Ti(0001) on a TlBiS$_{2}$(01-12) substrate by ML-r2SCAN+rVV10 (remark: this method failed a lab check) -> separation work 3.27 J m-2
Bi$_{2}$O$_{15}$Zr$_{6}$ (P-1) by ML-r2SCAN -> average electron effective mass 1.75 m_e
Cs$_{2}$MgPo$_{2}$ (Ibam) by ML-r2SCAN+rVV10 -> κ$_{L}$ (avg., isotopically pure, 300 K, r2SCAN-BTE) 0.61 W/mK
Cr3Ga on c-BN(001) by ML-r2SCAN with HSE06 band edges (remark: this method failed a lab check) -> Schottky barrier Φ$_{n}$ 3.23 eV
InS$_{6}$Y$_{3}$ (R3), S on the In site, defect formation energy minimized over growth conditions by ML-r2SCAN with HSE06 band edges (remark: further charges may be stable) -> formation energy ΔE$_{f}$ with the Fermi level at the center of the bandgap 2.08 eV
β-AlIn$_{x}$Ga$_{1-x}$O$_{3}$ (x = 0.5)/β-(In$_{x}$Ga$_{1-x}$)$_{2}$O$_{3}$ (x = 0.25) heterojunction, pseudomorphic on β-Ga$_{2}$O$_{3}$(−201) by an ML model of a dielectric-dependent hybrid+SOC (remark: this method failed a lab check) -> conduction band offset of β-In$_{0.5}$Ga$_{1.5}$O$_{3}$ with respect to β-AlIn$_{0.5}$Ga$_{0.5}$O$_{3}$ -0.46 eV
a-Sr$_{25.2}$Si$_{19.8}$O$_{35.8}$N$_{19.3}$ by ML-r2SCAN+rVV10 (remark: a learned potential made the glass) -> ΔE$_{f}$ -2.50 eV/atom
amorphous silicon-tellurium-selenium-sulfur (28 at.% Si, 16 at.% Te, 27 at.% Se and 29 at.% S) by an ML model of a learned potential -> volumetric mass density 2.87 g cm⁻³